Surrogate-model predictions

hexagonal Re(101̄1) on monoclinic MoO₂(100)
functional: estimated r2SCAN+rVV10
work of separation: 2.81 J/m²

trigonal Ni₂In₃(0001) on cubic TiTc(100)
functional: estimated r2SCAN+rVV10
work of separation: 3.2 J/m²

tetragonal Ir₃Si(001) on tetragonal PrOCl(001)
functional: estimated r2SCAN+rVV10
remark: this method failed a lab check: work of separation
work of separation: 0.73 J/m²

Im-3m Li(100) on P63/mmc PtSb(10-10)
functional: estimated r2SCAN+rVV10
work of separation: 2.19 J/m²

Mg(0001) on TaN(10−10) (tungsten carbide structure)
functional: estimated r2SCAN+rVV10
remark: this method has passed no lab check, and failed one on pairs that react
work of separation: 1.89 J/m²

orthorhombic IrSi(011) on cubic Al(100)
functional: estimated r2SCAN+rVV10
work of separation: 2.66 J/m²

trigonal ZrTe₂(0001) on monoclinic Ni₃Sn₄(201̄)
functional: estimated r2SCAN+rVV10
work of separation: 0.72 J/m²

β-gallia-structured Al₂O₃(100)–Ga(010) interface
functional: estimated r2SCAN+rVV10
remark: this method failed a lab check: a work of adhesion's change between two substrates
work of separation: 0.33 J/m²